Neural-network predictions for real and hypothetical materials (not first-principles results):

When BrO12Sr5V3 (space group P6_3/m, No. 176) is calculated with ML-r²SCAN, the high-frequency dielectric constant ε_∞ is 3.3.
We ran ML-r2SCANh on Cu2BeSnTe4 (space group P-1) and found that its high-frequency dielectric constant ε_∞ is 11.
We ran ML-r²SCAN on GdO8P2Rb3 (space group P-3m1, No. 164) and found that its high-frequency dielectric constant ε_∞ is 2.7.
When AsCs8Ge8S40Sb7 (space group P-1, No. 2) is calculated with ML-HSE, the high-frequency dielectric constant ε_∞ is 4.6.